Estimated by a model fitted to DFT

crystal, theory, remark, work of separation [J/m²]
Ti (0001) on ThO2 (111), ML-predicted r2SCAN+rVV10, this method failed a lab check: a work of adhesion's change between two substrates, 1.86
Nb4AlC3 (0001) (P63/mmc)/SrAu2O4 (112) (I41/a) interface, ML-predicted r2SCAN+rVV10, this method failed a lab check: work of separation, 5.48
YGe (001) (Cmcm)/V3Sb (110) (Pm-3n) interface, ML-predicted r2SCAN+rVV10, -, 3.39
TiB (001) (Pnma)/CuI (110) (F-43m) interface, ML-predicted r2SCAN+rVV10, this method failed a lab check: work of separation, 1.68
Ba2CaWO6 (101) (I4/m)/NiPS3 (001) (C2/m) interface, ML-predicted r2SCAN+rVV10, -, 0.61
Tc (0001) (P63/mmc)/PtS (101) (P42/mmc) interface, ML-predicted r2SCAN+rVV10, this method failed a lab check: work of separation, 2.87
CuAu3 (110) (Pm-3m)/In (110) (I4/mmm) interface, ML-predicted r2SCAN+rVV10, -, 2.28
IrSi (011) (Pnma)/Cu2GeTe3 (121) (Imm2) interface, ML-predicted r2SCAN+rVV10, -, 1.32
Ir (001) on Ti-terminated Ti2AlN (0001), ML-predicted r2SCAN+rVV10, "this method has passed no lab check, and failed one on pairs that react", 7.34
Tl (10-11) (P63/mmc)/Bi2Ir2O7 (111) (Fd-3m) interface, ML-predicted r2SCAN+rVV10, -, 1.17
Ru (0001) (P63/mmc)/LuRh2 (111) (Fd-3m) interface, ML-predicted r2SCAN+rVV10, -, 4.87
Ni (111) (Fm-3m)/MgCl2 (0001) (P-3m1) interface, ML-predicted r2SCAN+rVV10, this method failed a lab check: work of separation, 0.32
Bi (0001) on anatase-type TiO2 (001), ML-predicted r2SCAN+rVV10, this method failed a lab check: a work of adhesion's change between two substrates, 0.34
BaSrTi2O6 (110) (I4mm) [perovskite (100)]/La3TaO7 (100) (Cmcm) interface, ML-predicted r2SCAN+rVV10, -, 1.68
La (111) (Fm-3m)/Ni3Sn4 (001) (C2/m) interface, ML-predicted r2SCAN+rVV10, -, 2.44
KI (100) (Fm-3m)/InSe (0001) (R3m) interface, ML-predicted r2SCAN+rVV10, -, 0.2
Co (0001) (P63/mmc)/CrO2 (100) (P42/mnm) interface, ML-predicted r2SCAN+rVV10, -, 1.97
LaGa2 (0001) (P6/mmm)/LaVO4 (001) (P21/c) interface, ML-predicted r2SCAN+rVV10, this method failed a lab check: work of separation, 1.83
CrB (010) (Cmcm)/Ta2N (0001) (P-31m) interface, ML-predicted r2SCAN+rVV10, -, 5.81
I4/mcm Cr5B3(112) on P63/mmc AuSn(0001), ML-predicted r2SCAN+rVV10, -, 3.31
P-6m2 TaN(11-20) on P63/mmc MgMoN2(0001), ML-predicted r2SCAN+rVV10, this method failed a lab check: work of separation, 3.3
P63/mmc ZrNi3(0001) on Fm-3m SrF2(111), ML-predicted r2SCAN+rVV10, this method failed a lab check: work of separation, 0.75
Ibam Ba2ZnSb2(010) on P42/mnm GeO2(100), ML-predicted r2SCAN+rVV10, -, 0.76
Ti5Si3 (0001) (P63/mcm)/Rb2SnCl6 (111) (Fm-3m) interface, ML-predicted r2SCAN+rVV10, this method failed a lab check: work of separation, 1.91
CuScO2 (11-20) (P63/mmc)/KZnF3 (100) (Pm-3m) interface, ML-predicted r2SCAN+rVV10, -, 1.29
R-3m KPrS2(0001) on C2/c Bi2Se3O10(100), ML-predicted r2SCAN+rVV10, -, 0.65
Al (100) (Fm-3m)/Gd2BiO2 (101) (I4/mmm) interface, ML-predicted r2SCAN+rVV10, -, 1.02
Cu2HgSiS4 (010) (Pmn21)/Cu2MgSiSe4 (010) (Pmn21) interface, ML-predicted r2SCAN+rVV10, -, 0.7
PdSb2 (100) (Pa-3)/PtSn (10-11) (P63/mmc) interface, ML-predicted r2SCAN+rVV10, -, 1.81
Cr (110) (Im-3m)/PdAs2 (100) (Pa-3) interface, ML-predicted r2SCAN+rVV10, -, 3.01
Rb2Te (111) (Fm-3m)/Sr3BiN (110) (Pm-3m) interface, ML-predicted r2SCAN+rVV10, -, 0.38
Im-3m Na(100) on P63/mcm Y5Si3(10-10), ML-predicted r2SCAN+rVV10, -, 0.92